Rough figures, taken from calculations and perturbed at random.

In the case of ZrOs on Ge(110) (remark: this method failed its lab check), the barrier height Φ$_{Bp}$ from approximate r2SCAN with HSE06 band edges is about 0.80 eV.
The approximate r2SCAN+rVV10 with HSE06 band edges value of the barrier height Φ$_{Bn}$ for Au(111) on orthorhombic perovskite-type NaTaO$_{3}$(001) is about 1.25 eV.
Estimated E(d = 3.53 Å) − E(nearest pair) for q = 0 (lowest found) for the (P$_\text{Si}$ + N$_\text{O}$) complex in α-quartz SiO$_{2}$ (P3$_{2}$21) (approximate r²SCAN): about 1.34 eV.
For reference, the approximate HSE (4−/3−) level's depth below the conduction band minimum for Nb on Hf's site next to a vacancy of Hf in monoclinic HfO2 (P21/c) (remark: Nb_Hf–v_Hf(-4) may not be converged; Nb_Hf–v_Hf can rearrange into a lower defect) is about 0.81 eV.
The approximate r2SCAN+rVV10 with HSE06 band edges result for the barrier height Φ$_{Bp}$ of a W$_{2}$B(001) [I4/mcm]/CaF$_{2}$(110) [Fm-3m] Schottky contact (remark: this method failed a lab check: a barrier's change between two metals on one substrate) is 6.47 eV.
Going by approximate r2SCAN+rVV10 with HSE06 band edges, the electron barrier from phosphorene into In$_{2}$Se$_{3}$-oct for In2Se3-oct/phosphorene bilayer (remark: unreliable, as it has next to no gap) should be about -1.53 eV.
For the solute energy within Al$_{0.25}$Ga$_{0.75}$As referenced to that within GaAs of the Al$_{0.25}$Ga$_{0.75}$As/GaAs(001) heterostructure with an interfacial As atom replaced by Bi (incorporated dose: 1.56x10^14 at/cm2), approximate r²SCAN yields 0.13 eV.
If you need the (3−/2−) level relative to the valence band maximum for the (Ti$_\text{Hf}$ + Al$_\text{Hf}$) complex in orthorhombic HfO$_{2}$ (Pca2$_{1}$), approximate r²SCAN gives 4.3 eV.
The value we adopt for the approximate r²SCAN segregation energy from bulk In$_{0.5}$Ga$_{0.5}$P of Cu as an interstitial at the interface of In0.5Al0.5P on In0.5Ga0.5P(001) (0.78×10¹⁴ per cm²) is -0.19 eV.
Approximate r²SCAN puts the grain boundary segregation free energy for Si solute in Ni at 750 K at about -0.56 eV.
According to approximate r²SCAN, the change in ΔE$_{v}$ and ΔE$_{c}$ (Si$_{0.5}$Ge$_{0.5}$ − Si) for the Si$_{0.5}$Ge$_{0.5}$/Si(001) heterostructure with an interfacial Ge or Si atom replaced by N (incorporated dose: 1.69x10^14 at/cm2) (remark: another sort of site lies lower; the alloy is an ordered stand-in) equals 0.0 eV.
The (2−/1−) level's depth below the conduction band minimum for the (Mg$_\text{Al}$ + Ca$_\text{Al}$) complex in AlN, according to approximate HSE, is 3.8 eV.
Here the (0/1+) level relative to the valence band maximum for the (N$_\text{B}$ + Al$_\text{B}$) complex in hexagonal BN is given by approximate PBE0 as about 2.77 eV.
In approximate r2SCAN+rVV10 with HSE06 band edges, the hole barrier from PtSSe into PtS$_{2}$ associated with PtS2 on PtSSe (remark: this method failed a lab check: barrier for holes) is 1.16 eV.
In the approximate r²SCAN description of a (21-30) grain boundary in Ru with O in hole 1 and O in hole 2, the segregation energy normalised per defect is about -2.10 eV.
